Compound  Symmetry  Theory  Remark  Estimated band gap [eV]
Na2CuCr2O8  P-1  ML-r2SCAN+U  -  1.9
Ni₈FeGe₂  Immm  ML-r²SCAN  -  0.0
Ca₂Ni₃CuP₄  P4̄m2  ML-r²SCAN  -  0.0
Ca₅C₂Se  Cm  ML-r²SCAN  -  0.0
Mg₆AgAl₂  P6̄2m  ML-r²SCAN  -  0.0
TiCr8  I4/mmm  ML-revTPSS  -  0.0
ZnBa(SO₄)₂  C2/m  ML-r²SCAN  -  5.7
Ag2MgSn2Cl8  C2/m  ML-r²SCAN  -  3.1
Pd₂CuBi  P4/mmm  ML-r²SCAN  -  0.0
MgIn₅Sn  C2/m  ML-r²SCAN  -  0.0
Bi₂V₂O₂Se₃  P6₃/mmc  ML-r²SCAN  -  0.0
Be₃In₂O₄  C222₁  ML-r²SCAN  -  0.0
MgZnBe₂Se₄  Pmn2₁  ML-r²SCAN  -  3.4
Ag₂As₃Se₆  C2/m  ML-r²SCAN  -  0.0
SrAu₄GaGe₈  P4mm  ML-r²SCAN  -  0.0
ordered Zr₂.₅Ti₀.₅In₂  P4/mmm  ML-r²SCAN  -  0.0
Mg₂HgTe₃  P3₁  ML-r²SCAN  -  1.7
Ca₂Ag₇B₂Rh₇  I4₁/amd  ML-r2SCAN+D4  -  0.0
Ba2Mg6Al4AgAu9  P4mm  ML-r²SCAN  -  0.0
V₁₂GaAs₃  Pmmm  ML-r²SCAN  -  0.0
NdPt3Se2  Cmcm  ML-r²SCAN  4f levels left out  0.0
Sn₅ScO₈  P2₁2₁2  ML-r2SCAN+rVV10  -  1.0
CdCaTi₂O₆  Cccm  ML-r2SCAN+rVV10  -  2.7
Rb₂Ba₂Pa₂GeS₉  I4mm  ML-r2SCAN+rVV10  -  1.4